Surrogate-model predictions

- corundum (Al2O3), Zr_Al substitution paired with a Mn atom at an interstitial site: surrogate HSE06 (remark: shallow levels aren't counted) ε(0/-1) referenced to the valence band edge 6.97 eV
- monoclinic HfO2, nearest-neighbor pair of Si replacing an O atom and a Lu atom occupying a Hf site: ML-estimated HSE06 (remark: shallow levels aren't counted) transition level for -1/-2 relative to the VBM 3.66 eV
- SiC (space group P63mc), Bi(Si) diffusing via V(Si) [-1], 4H: estimated r2SCAN migration energy 4.13 eV
- wurtzite GaN, Ca_Ga-Ni_Ga pair: ML-predicted HSE06 binding energy in the neutral charge state 0.66 eV
- monoclinic ZrO2, Zr vacancy beside a vacant O site: surrogate HSE06 (remark: shallow levels aren't counted) energy of the +1/0 transition above the valence band top 1.59 eV